1. InGa₃N₄ (space group No. 36): an ML model of an optimally tuned hybrid with spin-orbit coupling predicted band gap 2.5 eV
2. strontium stannate/BaHf₀.₇₅Sn₀.₂₅O₃ interface, strained to PbSnO₃ (001): an ML model of a dielectric-dependent hybrid + SOC (remark: this method failed a lab check) hole barrier from the first layer into the second -0.1 eV
3. TiTe₁₄RhSe₆₄ (space group No. 1): ML-r²SCAN+rVV10 predicted band gap 0.2 eV
4. Mg11AlZnRh2 (space group Cm), (11-1) surface: ML-r²SCAN work function 3.5 eV
5. Na₃Li₃As₂ (space group No. 164): ML-r²SCAN+rVV10, quasi-harmonic to first order mean linear thermal expansion at 300 K by r2SCAN 31 10⁻⁶/K
6. TiCrCuSO₈ (space group No. 15), (3 1 0)-oriented surface, from the bulk band edges: ML-HSE06 ionization energy 8.1 eV
7. HfTiAs₂ (space group No. 186): ML-r²SCAN bulk modulus 128 GPa
8. molybdenum ditelluride monolayer on a vanadium disulfide electrode: ML-r²SCAN+rVV10 unrelaxed work of separation 0.4 J/m²
9. Ba2CaIn2Te3S3 (space group Amm2): ML-r²SCAN static permittivity 12
10. LiAgCdSnSe₄ (space group No. 82): ML-HSE06 electronic permittivity 6.2
11. I4̄2d zinc tin phosphide (100)/R3̄m AgScO₂(0001) heterointerface: ML-r²SCAN+rVV10 with HSE06 band edges valence offset (film less substrate) 0.9 eV
12. CaAgGe (space group No. 44): ML-r²SCAN plasma frequency 3.1 eV